Calculated results with some random noise added

1. monoclinic ZrO2 in P21/c, one Mg atom in place of a host Zr atom with Hf on the Zr sublattice as its nearest neighbour: approximate HSE06 E_B (neutral) -0.12 eV
2. 4H-SiC, C on Si's site next to Cl on C's site: approximate HSE06 (remark: C_Si–Cl_C(-1) can rearrange into a lower defect; C_Si–Cl_C can rearrange into a lower defect) binding energy (positive if they attract) (C_Si(0) + Cl_C(-1) → C_Si–Cl_C(-1)) 2.44 eV
3. corundum (Al2O3), Ti on the Al site next to Zn at an Al site: approximate HSE06 stabilization energy of the pair in Ti_Al(+1) + Zn_Al(0) → Ti_Al–Zn_Al(+1) 0.52 eV
4. w-AlN, Be on Al's site next to Ga on Al's site: approximate HSE06 binding energy (Fermi level at mid-gap) 0.27 eV
5. α-GaN, C in place of one N atom beside C in place of one Ga atom: approximate HSE06 binding energy for E_F pinned at the conduction band's bottom 1.4 eV
6. bulk 2H-MoS2, W_Mo-H_i pair: approximate HSE06 complex binding energy, W_Mo(0) + H_i(+1) → W_Mo–H_i(+1) 0.16 eV
7. monoclinic HfO2 in P21/c, Nb replacing a Hf atom paired with a Sn_Hf substitution: approximate HSE06 fixed-charge binding energy (q = 0) 0.24 eV
8. bixbyite In2O3 in Ia-3, carbon at an oxygen site paired with zinc on the indium site: approximate HSE06 E_B (neutral) 4.27 eV
9. silicon, Bi_Si-Cl_i complex: approximate HSE06 (remark: Bi_Si–Cl_i(+2) is lower with its parts further apart) binding energy (positive if they attract) (Bi_Si(+1) + Cl_i(+1) → Bi_Si–Cl_i(+2)) -0.27 eV
10. β-Ga2O3, nearest-neighbour configuration of N at a site normally held by O and Cl on the O sublattice: approximate HSE06 energy gain upon Cl_O(+1) + N_O(-1) → Cl_O–N_O(0) 0.7 eV
11. quartz-type GeO2, nearest-neighbor pair of Y in place of one Ge atom and substitutional F on the O sublattice: approximate HSE06 (remark: Y_Ge can rearrange into a lower defect) binding energy (positive if they attract) (between neutral defects) 4.46 eV
12. β-Si3N4, nearest-neighbor pair of oxygen in place of one nitrogen atom and germanium in place of one silicon atom: approximate HSE06 pair binding energy for a Fermi level at mid-gap -0.17 eV